Machine-learning estimates, not calculations

Fm-3m Co2MnSn(100) on R-3m NaTlO2(10-14) | surrogate r²SCAN+rVV10 (remark: this method failed a lab check: work of separation) | ideal work of separation (W_sep): 2.2 J m⁻²
CsCl-type HoMg (100) deposited on α-Ti3AlC2 (0001) | surrogate r²SCAN+rVV10 | ideal work of separation (W_sep): 2.9 J m⁻²
Fm-3m Ar(111) on Fm-3m LaN(100) | surrogate r²SCAN+rVV10 | ideal work of separation (W_sep): 0.1 J m⁻²
orthorhombic CaAg (010) deposited on cubic Na2Se (111) | surrogate r²SCAN+rVV10 (remark: this method failed a lab check: work of separation) | ideal work of separation (W_sep): 0.6 J m⁻²
orthorhombic ZrGe2 (021) deposited on cubic MgPd (100) | surrogate r²SCAN+rVV10 | ideal work of separation (W_sep): 2.8 J m⁻²
rhombohedral Sb2TeSe2 (0001) deposited on rhombohedral SbI3 (0001) | surrogate r²SCAN+rVV10 | ideal work of separation (W_sep): 0.3 J m⁻²
orthorhombic Ni2Si (100) deposited on hexagonal YCu5 (0001) | surrogate r²SCAN+rVV10 | ideal work of separation (W_sep): 3.4 J m⁻²
cubic LuMg (100) deposited on orthorhombic NiSi (001) | surrogate r²SCAN+rVV10 | ideal work of separation (W_sep): 3.7 J m⁻²